A fitted model's guesses (not simulated directly):

[ML-r2SCAN meta-GGA] YbSc (space group Pm-3m), (110) surface: surface energy = 0.9 J/m²
[ML-r²SCAN+rVV10] bilayer OsOBr2 (remark: this method failed a lab check): separation energy per unit area = 0.28 J/m²
[ML-r²SCAN+rVV10 with HSE06 band edges] CuZn (110)/MgAl2O4 (001): electron barrier height = 3.5 eV
[ML-r2SCAN meta-GGA] Sr3Ce2ZrAs6 (space group C2/m) (remark: without LO-TO splitting): highest phonon wavenumber at q = 0 (without LO–TO splitting) = 210 cm-1
[ML-r2SCAN meta-GGA] non-crystalline Al0.86Ge0.14O1.57 (remark: a learned potential made the glass): dielectric constant κ (static) = 9
[ML-r2SCAN meta-GGA] non-crystalline Cu0.66Mo0.12Al0.1N0.12 (remark: a learned potential made the glass; the modulus is about 15% above a fully relaxed glass's): Young modulus = 101 GPa
[ML-r²SCANh] NaReO4 (space group I4_1/a) (remark: without LO-TO splitting): highest phonon wavenumber at q = 0 (without LO–TO splitting) = 1007 cm-1
[ML-r²SCAN+rVV10 with HSE06 band edges] film of L10 MnPt (110) on tetragonal Ca4As2O (001) (remark: this method failed a lab check): electron barrier height = 0.6 eV
[ML-r²SCAN+rVV10 with HSE06 band edges] film of tetragonal Cu2HgGeS4 (001) on trigonal La2O2S (0001): VBO (Cu2HgGeS4 − La2O2S) = 0.8 eV
[ML-r2SCAN meta-GGA] Cd3Ag8GeI16 (space group I-42m): incompressibility = 19 GPa
[ML-r2SCAN meta-GGA] Gd2TcO5 (space group I4/m): effective mass of a hole (m*h) = 4 m_0
[ML-r²SCAN+rVV10 with HSE06 band edges] Fe (110)/LaPO4 (001): electron barrier height = 3.0 eV
[ML-r2SCAN meta-GGA] Lu3Ag4Ge4 (space group Immm): ΔHf = -0.5 eV per atom
[ML-HSE06 hybrid DFT] Ni8MnMo15O32 (space group Pnma): estimated VBM–CBM gap = 2.0 eV
[ML-r2SCAN meta-GGA] a-Al2O3 with an IrOs overlayer (remark: a learned potential made the glass): work of adhesion Wad for rigid separation = 1.7 J/m²
[ML-HSE06 + spin-orbit coupling] Si/Si0.875Ge0.0625Sn0.0625 on Si0.5Ge0.5(001) (remark: this method failed a lab check): CBO (Si0.875Ge0.0625Sn0.0625 − Si) = 0.2 eV
[ML-r²SCAN+rVV10] Ia-3 Ho2O3(100) on C2/c Ta2O5(100) (remark: this method failed a lab check): work of separation per unit area = 1.6 J/m²
[ML-r²SCAN+rVV10] Hf3Ge2P (space group Immm), (001) surface: surface energy = 1.4 J/m²
[ML-HSE06 hybrid DFT] Mn3Cr3S8 (space group R-3m): estimated VBM–CBM gap = 0.0 eV
[ML-r2SCAN meta-GGA] Sr4Ir3Ga (space group Pmm2): G-modulus = 23 GPa
[ML-BEEF-vdW, on RPBE's structures] CaN (space group Fm-3m), (100) face: E_ads(Cl) from BEEF-vdW = -1.6 eV
[an ML model of a dielectric-dependent hybrid + spin-orbit coupling] KNb0.25Ta0.75O3/LaInO3 heterostructure (substrate: K0.5Ag0.5TaO3(001)) (remark: this method failed a lab check): CBO (LaInO3 − KTa0.75Nb0.25O3) = 1.7 eV
[ML-r2SCAN meta-GGA] non-crystalline SiScSrOxNy (Si:Sc:Sr = 65:20:15, O:N = 90:10) (remark: a learned potential made the glass): formation energy per atom = -2.9 eV per atom
[ML-r²SCAN+rVV10] BiAl2Te4 (space group P4/nnc): G-modulus = 17 GPa
[ML-r2SCAN meta-GGA] CaMg3As2O (space group P3m1): ΔHf = -1.5 eV per atom
[ML-r²SCAN, quasi-harmonic to first order] Nb3V8Sb (space group P3m1): mean linear thermal expansion coefficient at 300 K from r2SCAN = 7 10⁻⁶/K
[ML-DD-r²SCANH with spin-orbit coupling] RaMo2O4(PO4)2 (space group P2_1/c): estimated VBM–CBM gap = 5.9 eV
[ML-r²SCAN+rVV10 with HSE06 band edges] film of orthorhombic Ag5SbS4 (010) on orthorhombic Sb2Se3 (100): VBO (Ag5SbS4 − Sb2Se3) = -0.2 eV
[ML-r²SCAN with HSE06's shift] non-crystalline Ti0.59Ta0.27Si0.14O2.135 (remark: a learned potential made the glass; this method failed a lab check): estimated Tauc gap = 4.2 eV
[ML-r²SCAN+rVV10] NiSc2S4 (space group Fd-3m): Tr(κL)/3 of the isotopically pure material at 300 K (BTE, r2SCAN functional) = 8 W m-1 K-1
[ML-r²SCAN+rVV10] Ca2ZnSbAs (space group P21/m): CBM effective mass = 0.6 m_0
[ML-r²SCAN+rVV10 with HSE06 band edges] Co (0001)/Na2O (111): electron barrier height = 2.5 eV